Estimates from a network trained on simulations for possibly hypothetical materials.

Calculations on melt-quenched amorphous 31.3Al$_{2}$O$_{3}$·47.3SiO$_{2}$·21.4B$_{2}$O$_{3}$ with ML-r²SCAN with HSE06's shift (remark: a learned potential made the glass; this method failed a lab check) yield a predicted Tauc optical gap of 6.7 eV.
With ML-r2SCAN, we obtain for K$_{4}$CeBe$_{2}$H$_{11}$ [R$\bar{3}$m] a heat of formation of -0.4 eV atom⁻¹.
Calculations on Y2Nb3MoW18 [Pc] with ML-r2SCAN yield a heat of formation of 0.0 eV atom⁻¹.
Calculations on Ir (001) in contact with C-terminated W$_{2}$C (110) with ML-r²SCAN+rVV10 (remark: this method failed a lab check) yield a reversible work per unit area to separate the interface into two free surfaces of 4.5 J/m2.
With ML-r2SCAN, we obtain for Sc$_{6}$SbO$_{12}$ [R$\bar{3}$] (remark: without LO-TO splitting) a maximum zone-center phonon frequency (no LO-TO splitting) of 716 1/cm.
Calculations on Ta(110) on YVO4(110) (zircon structure) with ML-r²SCAN+rVV10 (remark: this method failed a lab check) yield a reversible work per unit area to separate the interface into two free surfaces of 2.1 J/m2.
With ML-r²SCAN+rVV10, we obtain for Sr$_{2}$PaP$_{3}$ [P6] (remark: without LO-TO splitting) a maximum zone-center phonon frequency (no LO-TO splitting) of 317 1/cm.
Calculations on KC3ON4H [Fdd2] with ML-r2SCAN (remark: without LO-TO splitting) yield a maximum zone-center phonon frequency (no LO-TO splitting) of 3156 1/cm.
Calculations on the Zn (0001)/SnS$_{2}$ monolayer junction with ML-r²SCAN+rVV10 with HSE06 band edges (remark: this method failed a lab check) yield an n-SBH of 0.2 eV.
With ML-r²SCAN with HSE06's shift, we obtain for melt-quenched amorphous 76.7SiO$_{2}$·19.7MgO·3.6B$_{2}$O$_{3}$ (remark: a learned potential made the glass; this method failed a lab check) a predicted Tauc optical gap of 6.8 eV.
With ML-r²SCAN+rVV10 with HSE06 band edges, we obtain for Pbca HfO2(001) on F-43m AlP(110) a valence band lineup (HfO$_{2}$ measured from AlP) of -3.2 eV.
Calculations on melt-quenched amorphous 57.7In$_{2}$O$_{3}$·22.5Al$_{2}$O$_{3}$·10.8TiO$_{2}$·9SiO$_{2}$ with ML-r²SCAN+rVV10 (remark: a learned potential made the glass) yield a modulus of elasticity in tension of 113 GPa.
With ML-r²SCAN+rVV10, we obtain for Y$_{3}$GaO$_{6}$ (110) on a Ta$_{2}$O$_{5}$ (110) substrate (remark: this method failed a lab check) a work per unit area to separate the interface into two free surfaces of 1.8 J/m2.
With ML-r2SCAN, we obtain for the (0001) surface of MgGa$_{2}$ [P6$_{3}$/mmc] a r²SCAN ΔE$_{ads}$(S) of -1.6 eV.
Calculations on a N-on-C antisite (NC) in Mg$_{3}$CN$_{3}$ [P6$_{3}$/mmc] with ML-r²SCAN with HSE06 band edges (remark: further charges may be stable) yield a (0/1-) charge transition level above the VBM of 1.4 eV.
Calculations on ReSi on top of a-HfO$_{2}$ with ML-r2SCAN (remark: a learned potential made the glass) yield a work of adhesion W$_{ad}$ for rigid separation of 1.8 J/m2.
With ML-r2SCAN, we obtain for the (001) surface of Ca$_{3}$In$_{2}$Au$_{2}$Se$_{2}$S$_{5}$ [Pbca] an ionization potential (IP) of 5.9 eV.
Calculations on the (001) surface of ZnSiO$_{3}$ (zinc metasilicate) [Pbcn] with ML-r²SCAN+U yield a surface energy γ of 0.9 J/m2.
Calculations on BaAgScS3 [Pnma] with ML-r²SCAN+rVV10 yield a predicted energy gap of 1.3 eV.
With ML-r²SCAN with HSE06 band edges, we obtain for C on O's site in TaVO5 [P21/c] (remark: further charges may be stable) a (1+/0) charge transition level above the VBM of 3.2 eV.
With ML-r2SCAN, we obtain for SrMgAl [Pnma] a predicted energy gap of 0.0 eV.
With ML-r2SCAN, we obtain for Tm on AlN(000-1) an interfacial energy per unit area (γ$_{int}$) of 0.2 J/m2.
With ML-r2SCAN, we obtain for GaSc$_{3}$RuRhSb [I4/mmm] a bulk modulus B of 110 GPa.
Calculations on Si$_{5}$H$_{4}$ClNSe [Pna2$_{1}$] with ML-r²SCAN+rVV10 yield a valence-band hole effective mass of 1.4 m_0.